# ML estimates for known or invented materials

crystal  symmetry  system  theory  ΔEf [eV]
Ge8ON3  Cmmm  neutral N vacancy, N-rich  ML-r2SCAN  1.76